ML-RPBE predicts that the (111) surface of MnPt<sub>4</sub>Pd<sub>11</sub> (space group I4/mmm) has an OH adsorption energy (RPBE) of 0.40 eV.
ML-RPBE gives the (11-20) surface of Nb5Te12Pd15 (space group P-31m) an E<sub>ad</sub> of O using RPBE of -0.38 eV.
an ML model of the study of adsorption in HSE06+D4 (starting from r2SCAN's structures) predicts that the (100) surface of TaCrSi<sub>2</sub> (space group Pbam) has an energy change on hydrogen adsorption using the HSE06 hybrid functional with Grimme's D4 dispersion of -0.79 eV.
ML-RPBE gives the (01-18) surface of CaTiAs<sub>2</sub> (space group R-3m) an E<sub>ad</sub> of H using RPBE of 0.31 eV.
an ML model of the study of adsorption in HSE06+D4 (starting from r2SCAN's structures) gives the (0001) surface of FeNbSe<sub>3</sub> (space group P-31c) an energy change on sulfur adsorption using the HSE06 hybrid functional with Grimme's D4 dispersion of 0.79 eV.
ML-r²SCAN predicts that the (100) surface of Pt3Bi2S2 (space group I213) has a HCOO adsorption energy (r2SCAN) of -1.53 eV.
ML-RPBE gives the (10-10) surface of La<sub>2</sub>Al<sub>3</sub>InGa<sub>4</sub>Pt<sub>3</sub> (space group P-6) an E<sub>ad</sub> of H using RPBE of -0.29 eV.
ML-RPBE predicts that the (10-10) surface of LaRh<sub>4</sub>Cu (space group P-6m2) has an OH adsorption energy (RPBE) of -1.21 eV.
ML-RPBE gives the (0001) surface of Sr<sub>2</sub>LaSe<sub>3</sub> (space group P-3m1) an OH adsorption energy (RPBE) of -2.02 eV.
ML-RPBE predicts that the (20-21) surface of Ni<sub>3</sub>CaGa<sub>2</sub> (space group P6/mmm) has a CO adsorption energy (RPBE) of -1.72 eV.
ML-RPBE predicts that the (21-30) surface of WCo<sub>3</sub> (space group P6<sub>3</sub>/mmc) has an E<sub>ad</sub> of N using RPBE of -0.96 eV.
ML-r²SCAN gives the (001) surface of La2Cu3ZnGe4 (space group P-4m2) a C adsorption energy (r2SCAN) of 2.86 eV.
ML-r²SCAN predicts that the (001) surface of TlTa3S6 (space group Cm) has a H adsorption energy (r2SCAN) of 0.53 eV.
an ML model of the study of adsorption in HSE06+D4 (starting from r2SCAN's structures) gives the (0001) surface of TaNbSnN (space group P-3m1) an energy change on hydrogen adsorption using the HSE06 hybrid functional with Grimme's D4 dispersion of -0.11 eV.
an ML model of the study of adsorption in HSE06+D4 (starting from r2SCAN's structures) predicts that the (101) surface of CoNi<sub>6</sub>Bi (space group P4/nmm) has an energy change on hydrogen adsorption using the HSE06 hybrid functional with Grimme's D4 dispersion of -0.72 eV.
an ML model of the study of adsorption in HSE06 (starting from r2SCAN's structures) gives the (120) surface of As4Te3 (space group Pnnm) a ΔE_N* (HSE06) of 1.90 eV.
ML-RPBE gives the (0001) surface of Au<sub>7</sub>Si (space group R-3m) an OH adsorption energy (RPBE) of 0.54 eV.
ML-RPBE predicts that the (110) surface of ScPd2Ga (space group Fm-3m) has a CH<sub>3</sub> adsorption energy (RPBE) of 0.85 eV.
ML-r²SCAN predicts that the (001) surface of Mg<sub>4</sub>Ta<sub>6</sub>Mo<sub>6</sub>Sb<sub>2</sub>C<sub>9</sub> (space group C2/m) has an O adsorption energy (r2SCAN) of -0.56 eV.
ML-RPBE gives the (001) surface of Sr<sub>2</sub>ZrO<sub>4</sub> (space group I4/mmm) a CO adsorption energy (RPBE) of -0.55 eV.
ML-RPBE predicts that the (10-1) surface of YAs<sub>2</sub>Si<sub>3</sub> (space group P2<sub>1</sub>/m) has an E<sub>ad</sub> of S using RPBE of -1.07 eV.
ML-r²SCAN gives the (100) surface of Sr6La2Bi3Sb3 (space group C2) a H adsorption energy (r2SCAN) of 0.11 eV.
an ML model of the study of adsorption in HSE06 (starting from r2SCAN's structures) gives the (10-10) surface of LiBiS<sub>2</sub> (space group P6<sub>3</sub>mc) a ΔE_S* (HSE06) of 0.65 eV.
an ML model of the study of adsorption in HSE06+D4 (starting from r2SCAN+rVV10's structures) gives the (100) surface of Lu<sub>2</sub>O<sub>2</sub>Te (space group Pnma) a CO adsorption energy (HSE06+D4) of -0.68 eV.
an ML model of the study of adsorption in HSE06+D4 (starting from r2SCAN+rVV10's structures) gives the (110) surface of RuCo2 (space group P4/mmm) a CO adsorption energy (HSE06+D4) of -2.22 eV.
ML-r²SCAN predicts that the (10-14) surface of SmPdP (space group P6<sub>3</sub>/mmc) has a H adsorption energy (r2SCAN) of -0.91 eV.
ML-RPBE predicts that the (010) surface of Y<sub>4</sub>Cu<sub>3</sub>Au (space group Pmm2) has an E<sub>ad</sub> of O using RPBE of -2.56 eV.
ML-RPBE gives the (10-14) surface of Sc<sub>2</sub>SiGe (space group R-3m) an E<sub>ad</sub> of N using RPBE of -1.01 eV.
ML-r²SCAN gives the (110) surface of Mn<sub>7</sub>Co<sub>17</sub>Bi<sub>8</sub> (space group Fm-3m) an O adsorption energy (r2SCAN) of -0.91 eV.
an ML model of the study of adsorption in HSE06+D4 (starting from r2SCAN's structures) gives the (0001) surface of dipraseodymium trioxide (space group P-3m1) an OH adsorption energy (HSE06+D4) of 1.64 eV.
an ML model of the study of adsorption in HSE06 (starting from r2SCAN's structures) predicts that the (110) surface of Al<sub>2</sub>CoSn (space group Fm-3m) has a ΔE_N* (HSE06) of -0.52 eV.
ML-RPBE gives the (10-12) surface of AgZn<sub>2</sub>InSe<sub>4</sub> (space group P6<sub>3</sub>22) an E<sub>ad</sub> of N using RPBE of 2.33 eV.